Calculated results with some random noise added

Within approximate HSE06, the C_Al-Y_Al pair in α-Al2O3 (remark: C_Al–Y_Al(-3) can rearrange into a lower defect; C_Al–Y_Al(-3) is lower with its parts further apart; C_Al–Y_Al(-3) has rearranged away from the named sites) is found to have a transition level above valence band (-1/-3) of 6.31 eV.
Y on the Hf site paired with a Hf vacancy in charge state -5 in HfO2 (space group P21/c) (monoclinic) was studied in approximate r2SCAN (remark: The guest and the vacancy have formal charges of one sign, so they may repel, and be kept together only by the definition), where its rate-limiting migration barrier (along [0 0 1]) equals 1.92 eV.
Diffusing W interstitials carrying total charge +2 in bulk hexagonal BN (unpaired electrons: 2) was studied in approximate r2SCAN, where its rate-limiting migration barrier (within the (0 0 1) plane) equals 1.53 eV.
Interstitial Li, q = +1 in Cu2O (space group Pn-3m) (cuprite) was studied in approximate r2SCAN, where its energy barrier for diffusion (excluding formation) (in all three dimensions) equals 0.4 eV.
Cl substituting for Se adjacent to a vacancy left by a missing W atom in bulk 2H-WSe2 was studied in approximate HSE06, where its distance of the -1/-2 level below the conduction band equals 0.64 eV.
One C atom in an interstitial position as a nearest neighbour of As at a site normally held by Si in 4H-SiC was studied in approximate HSE06, where its ε(+3/+2) − E_V equals -0.39 eV.
Within approximate HSE06, the Ge_Al-N_i complex in 2H-AlN is found to have a ε(0/-2) − E_V of 4.6 eV.
B on Mg's site next to F on O's site in B1 MgO was studied in approximate HSE06 (remark: B_Mg–F_O can rearrange into a lower defect), where its transition level above valence band (+2/+1) equals 4.86 eV.
A complex of arsenic replacing a silicon atom and tellurium substituting for silicon in diamond cubic Si (space group Fd-3m) was studied in approximate HSE06, where its defect-pair binding energy for As_Si(+1) + Te_Si(+1) → As_Si–Te_Si(+2) equals -0.48 eV.
The F_O substitutional defect as a nearest neighbour of the F_O substitutional defect in bixbyite Sc2O3 was studied in approximate HSE06, where its binding energy of the 0 complex equals 0.77 eV.
Na in interstitial configuration [+1] in LaAlO3 (rhombohedral) was studied in approximate r2SCAN, where its migration barrier (in all three dimensions) equals 0.79 eV.
A H_i interstitial beside aluminum in place of one carbon atom in C (space group Fd-3m) was studied in approximate HSE06, where its binding energy (attraction positive) for Al_C(-1) + H_i(-1) → Al_C–H_i(-2) equals -1.28 eV.
Be at a site normally held by Ga immediately neighbouring a single Li atom replacing Ga in β-Ga2O3 was studied in approximate HSE06 (remark: the host may rearrange around Be_Ga–Li_Ga(+2); the host may rearrange around Be_Ga–Li_Ga(+1)), where its ε(+2/+1) referenced to the valence band edge equals 0.29 eV.
Within approximate HSE06, one H atom in an interstitial position paired with the B-on-Ga substitution at nearest-neighbour distance in zinc-blende GaAs is found to have a binding energy with pair and constituents neutral of 1.04 eV.
A nearest-neighbor pair of Zr on the In site and Ge in place of one In atom in bixbyite In2O3 was studied in approximate HSE06, where its binding energy (positive if they attract) (Ge_In(+1) + Zr_In(+1) → Ge_In–Zr_In(+2)) equals -0.22 eV.
A complex of Al at a Ga site and the N vacancy in wurtzite GaN was studied in approximate HSE06, where its location of ε(+1/0) above the valence band edge equals 3.66 eV.
Within approximate HSE06, a complex of fluorine replacing an oxygen atom and a hydrogen interstitial in baddeleyite (ZrO2) (remark: at or just beyond a band edge in HSE06) is found to have a E(0/-2) − E_VBM of 5.07 eV.
Within approximate HSE06, Ga at a Sn site next to a Ta_Sn substitution in rutile SnO2 is found to have a E(+1/0) − E_VBM of 0.62 eV.
Within approximate HSE06, a complex of a Fe atom occupying a Ti site and a V_O vacancy in tetragonal SrTiO3 (remark: sensitive to the host's soft mode; the perfect host can distort, which the reference lacks) is found to have a binding energy at E_F = the host's own trapped hole's level of 0.44 eV.
Within approximate HSE06, B on Si's site next to interstitial Li in alpha-quartz SiO2 (space group P3221) is found to have a binding energy (positive if they attract) (B_Si(0) + Li_i(+1) → B_Si–Li_i(+1)) of 0.63 eV.
Sc substituting for Hf with a single Al atom replacing Hf as its nearest neighbour in Hf0.5Zr0.5O2 in hafnia's polar orthorhombic form, with Hf and Zr in alternate (001) planes was studied in approximate HSE06, where its Fermi-level-dependent binding energy at the conduction band's bottom equals 0.21 eV.
Vacancy-assisted Ti on In sites (with V_In) with charge -2 in zinc-blende InP was studied in approximate HSE06, where its migration barrier (in all three dimensions) equals 1.84 eV.
A single F atom replacing O and P substituting for Ge on neighbouring sites in alpha-quartz GeO2 (space group P3121) was studied in approximate HSE06 (remark: F_O–P_Ge(0) has rearranged away from the named sites), where its association energy for F_O(-1) + P_Ge(+1) → F_O–P_Ge(0) equals 0.79 eV.
A Sb_Ge substitution paired with a missing Ge atom in germanium was studied in approximate HSE06, where its charge-conserving binding energy for Sb_Ge(+1) + v_Ge(-4) → Sb_Ge–v_Ge(-3) equals 1.39 eV.